Estimates for ideal, clean interfaces

Formula, Functional, Remark, Work of separation [J/m²]
Co₂AlSi₂(112̄0) (P3̄m1)/BiPO₄(101̄0) (P3₁21) junction, ML-r2SCAN+rVV10, this method failed a lab check: work of separation, 1.13